Rough figures, taken from calculations and perturbed at random.

Going by approximate r2SCAN+rVV10 with HSE06 band edges, the valence band step from the substrate to the film for Ba3Nb2O8(01-12) grown on InTaO4(11-1) should be 0.34 eV.
In the approximate r²SCAN description of the complex formed by Ta on the Hf site and Sr on the Hf site (Ta_Hf–Sr_Hf) in monoclinic HfZrO4 (Pc, an ordered alloy) (remark: the host may rearrange around Sr_Hf–Ta_Hf(+1)), the trap level E_t − E_v (+/−) is about 0.85 eV.
In the case of the complex formed by Ti on the Hf site and N on the O site (Ti_Hf–N_O) in monoclinic HfZrO4 (Pc, an ordered alloy), the E_b for neutral defects (positive if bound) from approximate HSE is about 0.19 eV.
The approximate HSE number for the segregation energy from bulk GaP of the Li interstitial at the interface between GaP and the Si(001) substrate (1.69×10¹⁴ per cm²) is about -0.4 eV.
Approximate r2SCAN+rVV10 with HSE06 band edges predicts the valence band step from the substrate to the film for AgInTe2(001) grown on CsF(100) to be 1.67 eV.
In the case of migration of the Re_Co–V_Co pair in hexagonal Co (P6_3/mmc, hcp), the migration barrier in all three dimensions from approximate r²SCAN is about 0.96 eV.
Property: segregation energy from bulk Si0.75Ge0.25; system: a substitutional Se impurity (Ge or Si site) at the Si0.75Ge0.25-on-Si(110) interface (1.19×10¹⁴ per cm²) (remark: the alloy is an ordered stand-in); approximate HSE value: -0.08 eV.
Evaluating the segregation energy from bulk GaN for an interstitial hydrogen atom at the interface of AlN grown on (0001)-oriented GaN (2.85×10¹⁴ per cm²) with approximate HSE gives -0.15 eV.
Method: approximate HSE06 with spin–orbit coupling; property: bulk-to-site segregation energy; structure: B in a void of the film (site 3, with 1 Ti and 3 Si as neighbours) at a contact of amorphous Ti0.50Si0.50 on Si, sample 1; value: -0.84 eV.
Our approximate PBE0 estimate of the trap level E_t − E_v (0/−) for the complex formed by interstitial H and F on the O site (H_i–F_O) in cubic Y2O3 is about 5.9 eV.
For P_i diffusion in cubic ZnS (F-43m, zinc-blende, q=-1), the migration barrier in all three dimensions at the approximate r²SCAN level of theory is about 0.99 eV.
The value we adopt for the approximate r²SCAN trap level E_t − E_v (+/0) of the complex formed by Ti on the Si site and P on the Si site (Ti_Si–P_Si) in beta-Si3N4 is about 2.81 eV.
Approximate HSE | the complex formed by an O-site vacancy and N on the O site (V_O–N_O) in monoclinic InGaZnO4 (P2/m, an ordered alloy) | E_b for Fermi level in the middle of the gap (positive if bound) | 0.5 eV
